Task: estimate the ML-r²SCAN result for 68.8ZrO2·20.6Ta2O5·4.4Sc2O3·6.2TiO2 glass (remark: a learned potential made the glass).
Answer: static dielectric constant 22.0

Q: What does ML-r²SCAN give for monoclinic V-Rh-Pt compound V2RhPt8 [C2/m]?
A: The phonon-limited resistivity at 300 K is 51 μΩ cm.

Q: What does ML-RPBE give for the rhombohedral scandium magnesium sulfide Sc4MgS3 (10-11) surface [R-3m]?
A: The adsorption energy of N by RPBE is -2.19 eV.

Task: estimate the ML-r²SCAN result for the monoclinic Cu2S2Se2SiV (100) surface [C2] (from the bulk band edges).
Answer: ionization energy 4.81 eV

Q: What does ML-r²SCAN give for tetragonal La-Co-Bi compound La6Co13Bi [I4/mcm]?
A: The predicted band gap is 0.00 eV.

Q: What does ML-HSE06 + SOC give for the Cd0.4375Zn0.5625Se/AlSb0.25As0.75 heterojunction (substrate: GaAs(001)) (remark: this method failed a lab check)?
A: The hole barrier from the first layer into the second is -0.85 eV.

Task: estimate the ML-r²SCAN and r²SCAN+rVV10 result for La2SeO2 [P-3m1].
Answer: electronic permittivity 5.22

Q: What does ML-DD-RSH-CAM give for the Li_{Zn} defect in tetragonal ordered ZnTe0.5Se0.5 [I-42d] (remark: further charges may be stable)?
A: The transition level above valence band (0/-1) is 0.08 eV.

Q: What does ML-r²SCAN give for orthorhombic Ta-Nb-Ru compound TaNb2Ru3 [Pmma]?
A: The energy of formation is -0.33 eV/atom.

Q: What does ML-r²SCAN+rVV10 give for the ZrC(100)/In2O3(110) interface (remark: this method failed a lab check)?
A: The work of separation is 1.69 J/m².

Task: estimate the ML-r²SCAN+rVV10 with HSE06 band edges result for 1L-GaSe in contact with NiAl(110) (remark: this method failed a lab check).
Answer: electron barrier 1.03 eV

Task: estimate the ML-r²SCAN+rVV10 result for Fm-3m NaBr(100) on Fm-3m CaS(100) (remark: this method failed a lab check).
Answer: work of separation 0.48 J/m²

Task: estimate the ML-HSE result for the orthorhombic BrI4O15TlZn2 (121) surface [Imm2] (from the bulk band edges).
Answer: ionization energy 7.75 eV

Task: estimate the ML-r²SCAN result for orthorhombic nickel gallium phosphide Ni5GaP2 [Immm].
Answer: plasma frequency 4.20 eV

Task: estimate the ML-r²SCAN+rVV10 with HSE06 band edges result for Fm-3m Ag(100) on P63/mmc MnTe(11-20) (remark: this method failed a lab check).
Answer: electron barrier 0.65 eV

Task: estimate the ML-r²SCAN result for rhombohedral potassium palladium antimonide K2Pd2Sb [R-3m].
Answer: bulk modulus 15.4 GPa

Q: What does ML-r²SCAN give for the V_{S}⁰ defect in monoclinic Cu2S3SeSiZn [Pc] (S-rich conditions)?
A: The defect formation energy is 3.08 eV.

Q: What does ML-r²SCAN+rVV10 give for 1L-TiS3 in contact with NiSi2(110)?
A: The unrelaxed work of separation is 0.56 J/m².

Q: What does ML-r²SCAN, averaged at 300 K, over all directions give for GeC [Pnma]?
A: The mean hole mass is 0.67 mₑ.

Task: estimate the ML-r²SCAN+rVV10 result for Nb(110) in contact with B-type pentoxide-type Ta2O5(111) (remark: this method failed a lab check).
Answer: work of separation 2.22 J/m²

Q: What does ML-r²SCAN+rVV10 with HSE06 band edges give for InS(100) on rhombohedral Al2O3(11-23)?
A: The valence offset (film less substrate) is 0.53 eV.

Task: estimate the ML-r²SCAN result for the a-ZrO2–BeNb interface, interfacial oxygen 2 nm⁻² (remark: a learned potential made the glass).
Answer: unrelaxed work of separation 3.56 J/m²

Q: What does ML-HSE06 + SOC give for the GaAs/Cd0.875Mg0.125S0.625Se0.375 heterojunction (substrate: InP(001)) (remark: this method failed a lab check)?
A: The hole barrier from the first layer into the second is 1.32 eV.

Task: estimate the ML-r²SCAN+rVV10 with HSE06 band edges result for Nb(110) on TiO2-ended SrTiO3(001) (cubic perovskite structure).
Answer: electron barrier 0.06 eV